Output of a DFT surrogate for possibly hypothetical materials (not simulated directly).

formula, symmetry, case, method, remark, result
Ca6GaPd2(105) surface, "Immm, orthorhombic", -, ML-r2SCAN, -, work function 2.91 eV
Al2LaRhZn4, "P-6m2, hexagonal", -, ML-r2SCAN, -, bulk modulus 94 GPa
Sn13.8Zn12.9K12.1Y5.8O55.4 glass, -, -, ML-r2SCAN+rVV10, a learned potential made the glass, density 5.16 g/cm³
"LaGa0.75Sc0.25O3–BaSnO3 heterointerface, coherently strained to (001)-oriented BiScO3", -, -, an ML model of a dielectric-dependent hybrid with spin–orbit coupling, this method failed a lab check, hole barrier from the first layer into the second 0.63 eV
AlAs0.0625P0.9375/AlAs0.3125P0.6875 on InP(001), -, -, ML-HSE06 with spin–orbit coupling, this method failed a lab check, hole barrier from the first layer into the second -0.06 eV
AgTaO3/Ba0.5Sr0.5Hf0.25Sn0.75O3 on SrZr0.75Hf0.25O3(001), -, -, an ML model of a dielectric-dependent hybrid with spin–orbit coupling, this method failed a lab check, electron barrier from the first layer into the second 0.68 eV
Al2Cu8FeSc2Zn3(11-20) surface, "P3m1, trigonal", -, ML-r2SCAN, -, work function 4.30 eV
Bi4Se3(0001) on top of InBi(001), -, -, ML-r2SCAN+rVV10, this method failed a lab check, work of separation 0.36 J/m²
NaPaS3, "R-3, rhombohedral", -, ML-r2SCAN+rVV10, without LO-TO splitting, highest zone-center phonon frequency 344 cm-1
As2MgO10SnTi, "P-1, triclinic", -, ML-r2SCAN+rVV10, -, predicted band gap 3.37 eV
Fe2Li4Mo3O14, "P4bm, tetragonal", -, ML-r2SCAN+U, -, formation energy -2.05 eV/atom
Ag2S2SeSn, "Cmc21, orthorhombic", -, ML-r2SCAN, -, bulk modulus 51.5 GPa
CrB–AlGaAs2(001) interface, -, -, ML-r2SCAN with HSE06 band edges, this method failed a lab check, electron barrier 0.91 eV
Ag2Ga2STe3, "C2, monoclinic", point defect N(S), "an ML model of the study of a defect (r2SCAN+rVV10, against HSE06's band edges)", further charges may be stable, "defect's formation energy in mid-gap, under the growth that favours it 2.04 eV"
F2N2O6U, "P-3m1, trigonal", -, ML-HSE06, -, predicted band gap 3.69 eV
CoP2, "P21/c, monoclinic", "point defect H(i), under the most favorable growth conditions for the defect", ML-r2SCAN with HSE06 band edges, further charges may be stable, formation energy with Fermi level in mid gap 1.50 eV